Output of a DFT surrogate for known or invented materials.

Calculations on YSc7Au8S16 (space group R-3m) with ML-r2SCAN yield an electronic permittivity by r2SCAN of 7.09.
With ML-r2SCAN, we obtain for a neutral Ni vacancy defect (v_Ni) in Ni1 Rh1 Sb6 (space group Pn-3) (Ni-rich) a formation energy of 1.96 eV.